All results below come from a machine-learned surrogate that estimates what the named method would give; none is a calculation or measurement. Some random noise has been added.

Our ML-r2SCAN+rVV10 estimate of the relaxed separation work (lower of the values for leaving the impurity on the film or on the substrate) for the Cu(001)/SnO2(110) (rutile type) junction incorporating 8.2 atoms of C per square nanometre (remark: this method failed a lab check: a work of adhesion's change between two substrates) is about 1.4 J m⁻².
Within ML-r2SCAN, the work of separation (relaxed, with the impurity staying on whichever surface gives the lower energy) for Cu(111) deposited over 4.4 Cl atoms per square nanometre on ZrO2(101) (tetragonal zirconia structure) (remark: not checked against measurements) comes to about 0.2 J m⁻².
Q: What is the ML-r2SCAN+rVV10 work of separation (relaxed, with the impurity staying on whichever surface gives the lower energy) for the Ir(001)/Bi2O3(010) (bismite type) interface with Cl at a dose of 9.9e14 cm^-2 (remark: this method failed a lab check: a work of adhesion's change between two substrates)? A: 0.41 J m⁻².
Going by ML-r2SCAN+rVV10, the relaxed adhesion energy (work per area to split the interface, minimized over which surface keeps the impurity) for Rh(111) on MoN(10-11) (δ-MoN type) with 1.2e15 atoms/cm² of F between them (remark: this method has passed no lab check, and failed one on pairs that react) should be 1.3 J m⁻².
With ML-r2SCAN, the interfacial work of separation for Au(001) deposited over O at a dose of 6.0e14 cm^-2 on IrSi(011) (MnP type) (remark: not checked against measurements) is 0.82 J m⁻².
Entry for Pd(111) on IrO2(110) (rutile type) with a sheet density of 3.8e14 N atoms per cm² where the two meet (remark: this method has passed no lab check, and failed one on pairs that react): ML-r2SCAN+rVV10 work of separation (relaxed separated slabs minus the joined interface, per unit area, with the impurity on its preferred side) = about 2.0 J m⁻².
The entry for the Ta(110)/BeO(11-20) (wurtzite type) interface with Cr at 13.1 atoms per nm² (remark: not checked against measurements) records the ML-r2SCAN relaxed work of adhesion as 1.5 J m⁻².
The ML-r2SCAN result for the relaxed adhesion energy (work per area to split the interface, minimized over which surface keeps the impurity) of the Cu(111)/Hf-terminated HfB2(0001) (aluminium diboride type) interface with B impurities at 7.8e14 cm⁻² (remark: not checked against measurements) is 3.7 J m⁻².
For Pd(001) on VB(101) (CrB type) with 3/4 ML of Mg between them (remark: not checked against measurements), we find the ML-r2SCAN impurity-modified work of separation to be 2.2 J m⁻².
For Bi(0001) in contact with TiSi(210) (FeB type) across an interface containing 1.12 ML of H (remark: not checked against measurements), we find the ML-r2SCAN relaxed work of separation to be 0.1 J m⁻².
The ML-r2SCAN result for the work of separation (relaxed, with the impurity staying on whichever surface gives the lower energy) of TaN-terminated Ta2N(11-21) (ε-Fe2N type) covered first with C at 0.82 monolayer coverage and then with In(101) (remark: not checked against measurements) is 0.9 J m⁻².
ML-r2SCAN | Ag(111) on LaInO3(010) (orthorhombic perovskite type) with Cr impurities at 1.1e15 cm⁻² trapped beneath the film (remark: not checked against measurements) | relaxed interfacial work of separation | 1.5 J m⁻²
With the ML-r2SCAN functional, the relaxed film-substrate work of separation for Mg(0001) in contact with V-terminated V3Si(001) (A15 type) across an interface containing O at 3.7 atoms per nm² (remark: not checked against measurements) works out to 1.2 J m⁻².
